Properties predicted by machine learning for possibly hypothetical materials

ordered PdSe0.5S1.5 (C2/m, #12), 300 K; ML-r2SCAN+rVV10; constant-volume volumetric heat capacity ρc_v: 1.88 MJ/(m³ K)
BaNdInO4 (P21/c); ML-r2SCAN+rVV10; energy separation to the next conduction band: 0.68 eV
Ba3Ag2Ge2 (C2/m, #12); ML-r²SCAN; V/N: 32.4 A^3/atom
Li8Mn3Si4O15 (I212121, #24); ML-r2SCAN+U and HSE06; lattice contribution to the permittivity ε_latt: 4.17
In8Ag6Te3S12 (C2, #5); ML-r2SCAN+rVV10 and r2SCAN; highest piezoelectric harvester figure of merit: 1.12 GPa
TiZr2Ni (Cmcm, #63); ML-r²SCAN; predicted E_gap with SO coupling: 0.00 eV
C16H21ClNRu (P-1); ML-r2SCAN with spin–orbit coupling; CB spin-splitting coefficient α: 0.0000 eV Å
Zr2InN(0001)/Lu2WO6(001) interface; ML-r2SCAN+rVV10; dipole potential step across the interface: 0.78 eV
aluminum(001) on top of Sr-terminated orthorhombic perovskite-type strontium hafnate (101); ML-r2SCAN+rVV10; interface spacing: 2.49 angstrom
Y2Ir2Cu (C2/c, #15); ML-r²SCAN; imaginary part of the interband dielectric function at 1.25 eV: 26.4
Pr2O2Se (P-3m1, #164), 300 K; ML-r²SCAN; ω at 90% κ_ph accumulation: 131 cm^-1
CuScS2 (Cc, #9); ML-r²SCAN; longitudinal piezoelectric d constant maximised over direction: 5.0 pC/N
ordered Ba0.5Sr0.5LaPm (Pc, #7); ML-r²SCAN; 400–700 nm absorption cross section per volume of a sphere in water in the small-particle limit: 23.3 μm²/μm³
MgAg6Au (P-1); ML-r²SCAN; real permittivity ε′ at 633 nm: -18.6
SnPt3ZnB (P6/mmm, #191); ML-r²SCAN; average imaginary part of the interband relative permittivity (800–2500 nm): 27.5
Ba2La3Pd (Immm, #71); ML-r²SCAN; stiffness matrix element C66: 10.2 GPa
GdZrMn4Si2Bi2 (I4/mmm, #139); ML-r²SCAN; reflectance at the dip: 44.1 %
Ba7B4S13 (P-3c1); ML-r2SCAN and r2SCAN+rVV10; index of refraction (n): 2.11
ScIn2N2 (R-3m); ML-r²SCAN; hyperbolic bandwidth: 0.430 eV
ScAgZn10 (Pmmm); ML-r²SCAN; D(E_F): 0.277 per eV per atom
Ti3SnC4 (Pm-3m); ML-r²SCAN; vibrational free energy at 600 K: -21 meV/atom
Sm2Mg2Ti18Cr3Co5 (P-1); ML-r²SCAN; 700–1350 nm absorption cross section per volume of a sphere in water in the small-particle limit: 4.13 μm²/μm³
NaY2LuTl2GaS8 (P-1); ML-r2SCAN shifted to the HSE06 gap; refractive index extrapolated to infinite wavelength: 2.48
MgBiO2I (Cmcm, #63); ML-r2SCAN shifted to the HSE06 gap; Abbe number: 18.8